Surrogate-model predictions

When the OsB2(210)–Pt(001) interface is calculated with ML-estimated r²SCAN+rVV10 (remark: this method has passed no lab check, and failed one on pairs that react), the work of separation (WoS) is 4.09 J/m^2.
When the InTe(111) (Fm-3m)/CoGa3(111) (P42/mnm) interface is calculated with ML-estimated r²SCAN+rVV10, the work of interfacial separation is 1.35 J/m^2.
We ran ML-estimated r²SCAN+rVV10 on the MgAu(100) (Pm-3m)/LuMg(100) (Pm-3m) interface and found that its work of interfacial separation is 3.48 J/m^2.
When the AlTi4N3(0001) (P63/mmc)/Pt2Ge(10-11) (P-62m) interface is calculated with ML-estimated r²SCAN+rVV10, the work of interfacial separation is 5.08 J/m^2.
When Fd-3m LiGa(111) on Pm-3m ZrRh3(110) is calculated with ML-estimated r²SCAN+rVV10, the work of interfacial separation is 3.31 J/m^2.
When the Cr(100) (Im-3m)/Al2O3(100) (C2/m) interface is calculated with ML-estimated r²SCAN+rVV10 (remark: this method failed a lab check: work of separation), the work of interfacial separation is 1.28 J/m^2.
We ran ML-estimated r²SCAN+rVV10 on the RbBr(100) (Fm-3m)/SrN2O6(100) (Pa-3) interface and found that its work of interfacial separation is 0.2 J/m^2.
When I4/mcm Ta2B(101) on Fm-3m Ag(111) is calculated with ML-estimated r²SCAN+rVV10, the work of interfacial separation is 2.73 J/m^2.
When the Fe3Al(110) (Fm-3m)/BaTiO3(010) (Amm2) interface is calculated with ML-estimated r²SCAN+rVV10 (remark: this method failed a lab check: work of separation), the work of interfacial separation is 1.8 J/m^2.
When the Ba3In2O6(001) (I4/mmm)/CaIn2P2(10-10) (P63/mmc) interface is calculated with ML-estimated r²SCAN+rVV10, the work of interfacial separation is 0.86 J/m^2.
When the SmSF(001) (P4/nmm)/Cu2ZnGeSe4(001) (I-42m) interface is calculated with ML-estimated r²SCAN+rVV10, the work of interfacial separation is 0.75 J/m^2.
We ran ML-estimated r²SCAN+rVV10 on the Nb5Te4(110) (I4/m)/Bi2Te2Se(0001) (R-3m) interface (remark: this method failed a lab check: work of separation) and found that its work of interfacial separation is 0.29 J/m^2.
We ran ML-estimated r²SCAN+rVV10 on the V3Si(110) (Pm-3n)/LaTe(100) (Fm-3m) interface and found that its work of interfacial separation is 1.99 J/m^2.
We ran ML-estimated r²SCAN+rVV10 on the C(0001) (P63/mmc)/Co(0001) (P63/mmc) interface and found that its work of interfacial separation is 0.83 J/m^2.
We ran ML-estimated r²SCAN+rVV10 on Immm Nb3B4(001) on Pmmn Cu3Ge(100) and found that its work of interfacial separation is 3.55 J/m^2.
We ran ML-estimated r²SCAN+rVV10 on the Mo3Ge(100) (Pm-3n)/ScPt3(100) (Pm-3m) interface and found that its work of interfacial separation is 4.23 J/m^2.
When the RbTbS2(10-14) (R-3m)/MgRh2O4(110) (Fd-3m) interface is calculated with ML-estimated r²SCAN+rVV10, the work of interfacial separation is 1.64 J/m^2.
When Pm-3m Sr3SnO(100) on P-3m1 Ag2F(10-10) is calculated with ML-estimated r²SCAN+rVV10, the work of interfacial separation is 2.75 J/m^2.
When the Pt2Si(112) (I4/mmm)/CuTe(001) (Pmmn) interface is calculated with ML-estimated r²SCAN+rVV10, the work of interfacial separation is 0.94 J/m^2.
We ran ML-estimated r²SCAN+rVV10 on the LuPd(111) (Pm-3m)/Pt(100) (Fm-3m) interface and found that its work of interfacial separation is 4.67 J/m^2.
We ran ML-estimated r²SCAN+rVV10 on the Mo(110) (Im-3m)/KF(100) (Fm-3m) interface (remark: this method failed a lab check: work of separation) and found that its work of interfacial separation is 0.39 J/m^2.
When Cu(001) on MoC(10−11) (tungsten carbide structure) is calculated with ML-estimated r²SCAN+rVV10 (remark: this method has passed no lab check, and failed one on pairs that react), the work of separation (WoS) is 3.22 J/m^2.
We ran ML-estimated r²SCAN+rVV10 on the Bi(01-15) (R-3m)/SrNb4O6(001) (P4/mmm) interface and found that its work of interfacial separation is 0.79 J/m^2.
When the CuMnAs(001) (P4/nmm)/Co2MnSi(211) (Fm-3m) interface is calculated with ML-estimated r²SCAN+rVV10, the work of interfacial separation is 3.3 J/m^2.